Properties predicted by machine learning for real and hypothetical materials (not first-principles results).

Hf4Ta8AlIn2N8 (space group Im-3, cubic) by ML-r2SCAN -> reflectivity at 550 nm 52 %
Sc3Sn (space group Pm-3m, cubic) by ML-r2SCAN -> reflectivity at 550 nm 45 %
MnZrN2 (space group I41/amd, tetragonal) by ML-r2SCAN -> reflectivity at 550 nm 23 %
Y8PSi4S3 (space group R-3m, rhombohedral) by ML-r2SCAN+rVV10 -> reflectivity at 550 nm 34 %
Ti6MnSe2 (space group P-62m, hexagonal) by ML-r2SCAN -> reflectivity at 550 nm 55 %
YNi2Au3 (space group Cm, monoclinic) by ML-r2SCAN -> reflectivity at 550 nm 56 %
Sc2Ir4GaP3 (space group P-4m2, tetragonal) by ML-r2SCAN -> reflectivity at 550 nm 46 %
CaHf2Nb4Cd2Si2 (space group P21, monoclinic) by ML-r2SCAN -> reflectivity at 550 nm 53 %
Sn5Sb4Ge (space group I4/mmm) by ML-r2SCAN+rVV10 -> reflectivity at 550 nm 85 %
Mn2Pd5Pt (space group Pbam, orthorhombic) by ML-r2SCAN -> reflectivity at 550 nm 58 %
Y2Al3Cu (space group Pmm2, orthorhombic) by ML-r2SCAN -> reflectivity at 550 nm 45 %
Y4MgAlPt18 (space group P2, monoclinic) by ML-r2SCAN -> reflectivity at 550 nm 58 %
Y2ZnGa6 (space group C2/m) by ML-r2SCAN -> reflectivity at 550 nm 63 %
RhScSnCo (space group I4mm, tetragonal) by ML-r2SCAN -> reflectivity at 550 nm 46 %
Ba3Pt3Sn (space group Cmcm) by ML-r2SCAN -> reflectivity at 550 nm 44 %
Ba2Au6Co (space group Fm-3m, cubic) by ML-r2SCAN -> reflectivity at 550 nm 52 %